Estimates, from a fitted model

ML-estimated E_g [electron-volts]:
Zr0.95Ti0.05O2 = 4.66
BiOBr₀.₃I₀.₇ = 1.80
Cu₀.₅Ge₀.₈₅Cr₀.₁₅Pb₁.₇₅S₄ = 1.30
ZnCu₂Si₀.₆Sn₀.₄S₄ (#82) = 2.17
PrH₃O₂.₉₇S₀.₀₃ (#176) = 5.17
iron copper oxide (Fe₁.₉Cu₀.₁O₃) = 2.20
MnTe₁.₉₈S₀.₀₂ = 0.81
CaCeSi₂O₇ = 3.67
SrHfAlN3 = 2.92
mercury magnesium sulfide (Hg₀.₉₄Mg₀.₀₆S) = 1.35
Ga0.26Mn0.74O = 3.17
LiBi5O8 = 2.86
La₅Sb₂S₉Cl₃ = 2.53
Hg₃Te₂Cl₀.₄I₁.₆ = 2.14
indium gallium selenide (InGaSe₃) (#169) = 2.18
BaFBiS2 = 1.16
Cu₂ZnSn₀.₇₂Si₀.₂₈S₄ = 1.75
RbLi₃LaGa₃O₈ = 4.89
lithium cadmium bromide (Li₂CdBr₄) (#62) = 4.59
holmium silver selenide (HoAgSe₂) = 1.80
BaFe₁.₇₉Se₂.₇₆O₀.₂₄ = 0.30
Li14PbO9 = 4.01
NdAl3TlP3O15 = 4.48
lithium cadmium indium sulfide (LiCd₂InS₄) = 2.91
NaYbSe₁.₄S₀.₆ = 2.06
La₂PPdO₆ = 1.89
indium gallium antimonide (In₀.₉₅Ga₀.₀₅Sb) = 0.23
SbGdO3 = 3.23
Cs₂SnSe₂.₇Te₀.₃ = 1.98
Co0.7Ru0.3N2 = 0.72
cesium praseodymium zinc sulfide (CsPrZnS₃) = 3.20
Zr₀.₃Ta₁.₇N₃.₀₃O₀.₁₂ = 1.63